In6Sn15B10Pd4Rh30 (space group Cm, monoclinic); ML-r²SCAN; plasma frequency 2.52 eV
Al2Sr3P4 (space group C2/c, monoclinic), P vacancy (VP); ML-DD-RSH-CAM (remark: further charges may be stable); transition level above valence band (0/-1) 1.85 eV
InFe4Ta (space group F-43m, cubic), (1 1 0)-oriented surface; ML-r²SCAN; work function 4.26 eV
amorphous 37.9La2O3-31.7TiO2-30.3HfO2 (mol%); ML-r2SCAN+rVV10 (remark: a learned potential made the glass); Young's modulus 97 GPa
SnCa2Se3 (space group Immm, orthorhombic); ML-r2SCAN+rVV10; bulk modulus 54 GPa
AlBa4N2F5 (space group P-3, trigonal), (02-21)-oriented surface, from the bulk band edges; ML-r²SCAN; ionization potential 2.45 eV
C7H12Cl3NO4 (space group P-1, triclinic); ML-r2SCAN+rVV10; hole mass 10.7 m_e
amorphous 57.1La2O3-21.4Al2O3-21.4SiO2 (mol%); ML-r²SCAN (remark: a learned potential made the glass); estimated gap with tail states 4.13 eV
amorphous Ga24Ge22Se54; ML-r2SCAN+rVV10 (remark: a learned potential made the glass); Young's modulus 35.3 GPa
Er5SiS4 (space group I4/m, tetragonal); ML-r²SCAN; formation energy -2.05 eV per atom
MgCu2As (space group Pnma), (001) surface; ML-r²SCAN; work function 4.22 eV
BaAl2Te4(100) (P4/nbm)/PbI2(0001) (P63mc); ML-r2SCAN+rVV10 with HSE06 band edges; valence offset (film less substrate) 0.87 eV
Cu3La2Ge5 (space group Ibam, orthorhombic); ML-r²SCAN; shear modulus 46.0 GPa
GaSb(001)/Ti4P3 interface; ML-r²SCAN; interface energy 1.07 J/m²
Ti2Zr2SrTe8 (space group P-1, triclinic); ML-r2SCAN+U and HSE06; electronic permittivity 10.8
amorphous 60.9TiO2-24.2La2O3-14.9HfO2 (mol%); ML-r2SCAN+rVV10 (remark: a learned potential made the glass); Young's modulus 103 GPa
Sc3InN4 (space group P3m1, trigonal), In vacancy (VIn); ML-r2SCAN with HSE06 band edges (remark: further charges may be stable); transition level above valence band (+1/0) 0.69 eV
Zn2V2CeCa4O13 (space group I-4m2, tetragonal); ML-r2SCAN+U+rVV10; estimated band gap 1.96 eV
CuAu(101) deposited on Na2O(111); ML-r2SCAN+rVV10 with HSE06 band edges; electron barrier 2.60 eV
BeSiAsP (space group Pmm2, orthorhombic), (0 1 0)-oriented surface, from the bulk band edges; ML-r²SCAN; ionization potential 5.21 eV
Ta3Mo on a-ZrO2; ML-r²SCAN (remark: a learned potential made the glass); unrelaxed work of separation 3.56 J/m²
LSAO (space group I4mm, tetragonal), temperature: 300; ML-r²SCAN; mean lattice thermal conductivity with one isotope of each element at 300 K by the Boltzmann equation in r2SCAN 8.1 W/(m K)
Rb2PaF7(001) (C2/c)/Si(100) (Fd-3m); ML-r2SCAN+rVV10 with HSE06 band edges; valence offset (film less substrate) -5.28 eV
amorphous B61C27N12 (1.580 g/cm3); ML-r2SCAN+rVV10 (remark: a learned potential made the glass); formation energy 0.13 eV/atom